Estimates from a network trained on simulations for real and hypothetical materials (not simulated directly).

We ran ML-r2SCAN+rVV10 with HSE06 band edges on N_Se in BSe₂ [#14] (at the chemical potential limit most favorable to the defect) (remark: further charges may be stable) and found that its defect formation enthalpy with the Fermi energy at midgap is 2.3 eV.
When Ba on Cu's site in CuInW2O8 [C2/c] (in the growth that favours it most) is calculated with ML-r2SCAN with HSE06 band edges (remark: further charges may be stable), the defect formation enthalpy with the Fermi energy at midgap is 2.6 eV.
We ran an ML model of the study of a defect (r2SCAN, against HSE06's band edges, with one trapped carrier's self-interaction removed) on Co_Sn in ordered Sn₀.₇₅Ge₀.₂₅O₂ [#71] (remark: further charges may be stable) and found that its mid-gap defect formation energy in the most favourable chemical-potential limit is 1.6 eV.
When Ti_Cs in Cs₃₃Ti₉O₃₄ [#146] (at the chemical potential limit most favorable to the defect) is calculated with ML-r2SCAN with HSE06 band edges (remark: further charges may be stable), the defect formation enthalpy with the Fermi energy at midgap is 2.4 eV.
When O on Ra's site in BaRaGe2O6 [P63/mmc] (in the growth that favours it most) is calculated with ML-r2SCAN with HSE06 band edges (remark: further charges may be stable), the defect formation enthalpy with the Fermi energy at midgap is 3.6 eV.
We ran ML-r2SCAN with HSE06 band edges on interstitial H in Nb2Ir2GaSb [I-42d] (in the growth that favours it most) (remark: further charges may be stable) and found that its defect formation enthalpy with the Fermi energy at midgap is 1.1 eV.
When In on Si's site in NaSi3As3 [P63/m] (in the growth that favours it most) is calculated with ML-r2SCAN with HSE06 band edges (remark: further charges may be stable), the defect formation enthalpy with the Fermi energy at midgap is 0.9 eV.
We ran ML-r2SCAN with HSE06 band edges on Alᵢ in YAlS₃ [#40] (at the chemical potential limit most favorable to the defect) (remark: further charges may be stable) and found that its defect formation enthalpy with the Fermi energy at midgap is 0.4 eV.
We ran ML-r2SCAN with HSE06 band edges on O_F in BaMgF₄ [#36] (at the chemical potential limit most favorable to the defect) (remark: further charges may be stable) and found that its defect formation enthalpy with the Fermi energy at midgap is 1.4 eV.
We ran ML-r2SCAN with HSE06 band edges on V_Ag in BaAgAsS₃ [#198] (at the chemical potential limit most favorable to the defect) (remark: further charges may be stable) and found that its defect formation enthalpy with the Fermi energy at midgap is 0.1 eV.
When Li_Mg in ordered Mg₀.₂₅Hg₀.₇₅Te [#215] (at the chemical potential limit most favorable to the defect) is calculated with ML-r2SCAN+rVV10 with HSE06 band edges (remark: further charges may be stable), the defect formation enthalpy with the Fermi energy at midgap is 0.3 eV.
When Hᵢ in BaMgO₂ [#152] is calculated with an ML model of the study of a defect (r2SCAN, against HSE06's band edges) (remark: further charges may be stable), the mid-gap defect formation energy in the most favourable chemical-potential limit is 0.8 eV.
When V_Ga in SrGaS₃ [#14] (at the chemical potential limit most favorable to the defect) is calculated with ML-r2SCAN with HSE06 band edges (remark: further charges may be stable), the defect formation enthalpy with the Fermi energy at midgap is 1.2 eV.
We ran ML-r2SCAN+rVV10 with HSE06 band edges on N_Se in SrSe [#225] (at the chemical potential limit most favorable to the defect) (remark: further charges may be stable) and found that its defect formation enthalpy with the Fermi energy at midgap is 1.6 eV.
We ran an ML model of the study of a defect (r2SCAN, against HSE06's band edges, with one trapped carrier's self-interaction removed) on Hf on Zr's site in SrZrO3 [Pbam] (remark: further charges may be stable) and found that its mid-gap defect formation energy in the most favourable chemical-potential limit is -0.2 eV.
When Fe on Sn's site in Cu6SnWS8 [F-43m] (in the growth that favours it most) is calculated with ML-r2SCAN with HSE06 band edges (remark: further charges may be stable), the defect formation enthalpy with the Fermi energy at midgap is 0.1 eV.
When P_S in AlGa₃Fe₂S₁₀ [#2] (at the chemical potential limit most favorable to the defect) is calculated with ML-r2SCAN+rVV10 with HSE06 band edges (remark: further charges may be stable), the defect formation enthalpy with the Fermi energy at midgap is 1.5 eV.
We ran an ML model of the study of a defect (r2SCAN+rVV10, against HSE06's band edges) on interstitial H in AlSiAs4Te3 [P-3] (remark: further charges may be stable) and found that its mid-gap defect formation energy in the most favourable chemical-potential limit is 1.3 eV.
When As on Se's site in RuMo2Se4 [P-1] (in the growth that favours it most) is calculated with ML-r2SCAN with HSE06 band edges (remark: further charges may be stable), the defect formation enthalpy with the Fermi energy at midgap is 0.7 eV.
We ran ML-r2SCAN+rVV10 with HSE06 band edges on P on Ga's site in Ga4Sb3P [P-43m] (in the growth that favours it most) (remark: further charges may be stable) and found that its defect formation enthalpy with the Fermi energy at midgap is 2.2 eV.
We ran an ML model of the study of a defect (r2SCAN, against HSE06's band edges, with one trapped carrier's self-interaction removed) on Sᵢ in CoGaAl₂O₆ [#8] (remark: further charges may be stable) and found that its mid-gap defect formation energy in the most favourable chemical-potential limit is 5.5 eV.
When F_Se in HfSe₂ [#164] (at the chemical potential limit most favorable to the defect) is calculated with ML-r2SCAN+rVV10 with HSE06 band edges (remark: further charges may be stable), the defect formation enthalpy with the Fermi energy at midgap is 0.5 eV.
We ran ML-r2SCAN+rVV10 with HSE06 band edges on Be_Al in YMgAlSe₄ [#74] (at the chemical potential limit most favorable to the defect) (remark: further charges may be stable) and found that its defect formation enthalpy with the Fermi energy at midgap is 1.1 eV.
When V_O in C₁₂H₁₄ClN₄O₇Re [#2] (at the chemical potential limit most favorable to the defect) is calculated with ML-r2SCAN with HSE06 band edges (remark: further charges may be stable), the defect formation enthalpy with the Fermi energy at midgap is 1.0 eV.
When As on Si's site in Ti2Pt2SnSi [Pm] (in the growth that favours it most) is calculated with ML-r2SCAN with HSE06 band edges (remark: further charges may be stable), the defect formation enthalpy with the Fermi energy at midgap is 0.0 eV.
We ran an ML model of the study of a defect (r2SCAN, against HSE06's band edges) on interstitial H in In2WO6 [P212121] (remark: further charges may be stable) and found that its mid-gap defect formation energy in the most favourable chemical-potential limit is -0.5 eV.
When Al_Zn in AgZnPS₄ [#33] (at the chemical potential limit most favorable to the defect) is calculated with ML-r2SCAN with HSE06 band edges (remark: further charges may be stable), the defect formation enthalpy with the Fermi energy at midgap is 0.9 eV.
We ran ML-r2SCAN with HSE06 band edges on V_O in CaGa₂O(BO₃)₂ [#155] (at the chemical potential limit most favorable to the defect) (remark: further charges may be stable) and found that its defect formation enthalpy with the Fermi energy at midgap is 1.4 eV.
We ran ML-r2SCAN+rVV10 with HSE06 band edges on P_Te in PTeS₃ [#14] (at the chemical potential limit most favorable to the defect) (remark: further charges may be stable) and found that its defect formation enthalpy with the Fermi energy at midgap is 1.1 eV.
When Be_Si in CuBe₂Si₂O₇ [#31] (at the chemical potential limit most favorable to the defect) is calculated with ML-r2SCAN with HSE06 band edges (remark: further charges may be stable), the defect formation enthalpy with the Fermi energy at midgap is 2.2 eV.
When interstitial H in SnNO3F [P21/c] (in the growth that favours it most) is calculated with ML-r2SCAN+rVV10 with HSE06 band edges (remark: further charges may be stable), the defect formation enthalpy with the Fermi energy at midgap is 1.3 eV.
When Cuᵢ in ordered Ge₀.₅Si₀.₅ [#216] (at the chemical potential limit most favorable to the defect) is calculated with ML-r2SCAN with HSE06 band edges (remark: further charges may be stable), the defect formation enthalpy with the Fermi energy at midgap is 1.5 eV.